Machine-learning estimates, not calculations

At the surrogate r2SCAN+rVV10 level, Pbcn W2C(111) on P4/nmm ZrSiS(001) shows an ideal work of separation of 2.12 J m⁻². According to surrogate r2SCAN+rVV10, Sb2Te (0001) on a Bi2Te2S (0001) substrate (remark: this method failed a lab check: work of separation) has an ideal work of separation of 0.36 J m⁻². At the surrogate r2SCAN+rVV10 level, Nb2Se (001) on a PtS2 (0001) substrate (remark: this method failed a lab check: work of separation) shows an ideal work of separation of 0.71 J m⁻². At the surrogate r2SCAN+rVV10 level, Nb (110) bonded to WB (112) (α-MoB type) (remark: this method has passed no lab check, and failed one on pairs that react) shows an ideal work of separation of 4.85 J m⁻².